Cu3Ir [Fm-3m] by ML-r2SCAN -> permittivity at 633 nm (ε1) -9.4
dysprosium iron carbide DyFe2C6 [Immm, #71] by ML-r2SCAN (remark: 4f moments left out) -> lead of parallel spins over the best other order -18 meV per magnetic atom
TmRhIn [P-62m] by ML-r2SCAN -> formation energy with spin-orbit coupling -0.86 eV/atom
Sr3CaSb2S [P63/mcm, #193] by ML-r²SCAN+rVV10 -> highest longitudinal phonon frequency at gamma 326 cm-1
K3Co2Cu2RhCl14 [R-3, #148] by ML-r²SCAN+U+rVV10 shifted to the HSE06 gap -> Abbe number 8.4
intermetallic Ti3Pd3Mn2Mo [Amm2, #38] by ML-r2SCAN -> elastic constant (C12) 117 GPa
calcium zinc tin fluoride CaZnSnF6 [P3, #143] by ML-r²SCAN shifted to the HSE06 gap -> refractive index at long wavelengths 1.67
intermetallic Y4CoRh [P4/mmm, #123] by ML-r2SCAN -> hydrostatic bulk modulus 59 GPa